| Compound | Space group | Method | Average electron effective mass [m0] |
|---|---|---|---|
| C17H18O4Zn | P21, No. 4 | ML-r²SCAN+rVV10 | 7 |
| Ca3O(CO4) | Cmcm, No. 63 | ML-r2SCAN | 0.9 |
| CeYAl2O6 | R32 | ML-r²SCAN+U | 16 |
| BaRa7Se2S6 | R3m, No. 160 | ML-r²SCAN+rVV10 | 0.5 |
| CaMn3Ge4O11 | P1, No. 1 | ML-r²SCAN+U | 0.9 |
| calcium zinc phosphide Ca2ZnP2 | Ibam, No. 72 | ML-r²SCAN+rVV10 | 0.6 |
| In8Ge8H5F35 | P2221, No. 17 | ML-r2SCAN | 2.0 |
| tin tantalum fluoride SnTaF7 | C2, No. 5 | ML-r2SCAN | 7 |
| francium yttrium rubidium bromide Fr2YRbBr6 | Fm-3m, No. 225 | ML-r²SCAN+rVV10 | 0.9 |
| SrAlO(BiO3) | Pbcn | ML-r2SCAN | 0.8 |
| cesium tantalum arsenide Cs7TaAs4 | R3, No. 146 | ML-r²SCAN+rVV10 | 1.2 |
| RbNp2PS8 | Cm | ML-r²SCAN+rVV10 | 14 |
| calcium cobalt rhodium oxide Ca10Co4Rh5O26 | P1, No. 1 | ML-r²SCAN+U | 12 |
| Nd2Ti3O8Br2 | Pbcn, No. 60 | ML-r²SCAN+rVV10 | 6 |
| cesium calcium chloride Cs6CaCl8 | R-3, No. 148 | ML-r²SCAN+rVV10 | 0.5 |
| Y2PoO6 | P21/c, No. 14 | ML-r2SCAN | 1.0 |